Machine-learning estimates for real and hypothetical materials

Au3In2Pd2Tm (P-43m, no. 215)
functional: ML-r2SCAN meta-GGA
interband ε2 (5 eV): 6.30